Machine-learning estimates, not calculations

## monoclinic HfO2 (P21/c), Ti on Hf's site next to interstitial vanadium (V, which isn't a vacancy)
surrogate hybrid DFT (HSE06) results
remark: shallow levels aren't counted
(-/2-) thermodynamic transition level above the valence band edge: 5.16 eV